Estimates from a network trained on simulations (not simulated directly).

[ML-r2SCAN] Zn3In2CoAg6As3 (No. 63): resistivity times mean free path along best axis = 20.5 ×10⁻¹⁶ Ω m²
[ML-r2SCAN] YGa6Zn (No. 123): resistivity times mean free path along best axis = 10.8 ×10⁻¹⁶ Ω m²
[ML-r2SCAN] Sr2Zn3Ga3Ni28Sn6 (No. 38): resistivity times mean free path along best axis = 15.3 ×10⁻¹⁶ Ω m²
[ML-r2SCAN] Mo4MnSn3 (No. 150): resistivity times mean free path along best axis = 24.3 ×10⁻¹⁶ Ω m²
[ML-r2SCAN] Cd8AlIn2 (Immm): resistivity times mean free path along best axis = 11.2 ×10⁻¹⁶ Ω m²
[ML-r2SCAN] Ba3Co4Ni16 (No. 139): resistivity times mean free path along best axis = 13.5 ×10⁻¹⁶ Ω m²
[ML-r2SCAN] Ba6Sr7LaHf2Cu2 (Pm): resistivity times mean free path along best axis = 51.4 ×10⁻¹⁶ Ω m²
[ML-r2SCAN] LaW2Mo8 (C2/m): resistivity times mean free path along best axis = 10.5 ×10⁻¹⁶ Ω m²
[ML-r2SCAN] PdIn8 (No. 139): resistivity times mean free path along best axis = 9.5 ×10⁻¹⁶ Ω m²
[ML-r2SCAN] CaCoIn3 (No. 107): resistivity times mean free path along best axis = 18.1 ×10⁻¹⁶ Ω m²
[ML-r2SCAN+rVV10] Y6Bi2Pt3Se (No. 12): resistivity times mean free path along best axis = 30.4 ×10⁻¹⁶ Ω m²
[ML-r2SCAN] Ti6SiP2 (No. 189): resistivity times mean free path along best axis = 27.0 ×10⁻¹⁶ Ω m²
[ML-r2SCAN] YCoSn2 (Cmcm): resistivity times mean free path along best axis = 19.3 ×10⁻¹⁶ Ω m²
[ML-r2SCAN] HfFeCoRu (Cmmm): resistivity times mean free path along best axis = 16.5 ×10⁻¹⁶ Ω m²
[ML-r2SCAN] BaPt2Sb2 (No. 139): resistivity times mean free path along best axis = 13.0 ×10⁻¹⁶ Ω m²
[ML-r2SCAN] Ti8Al3In4GaPd8 (No. 187): resistivity times mean free path along best axis = 23.8 ×10⁻¹⁶ Ω m²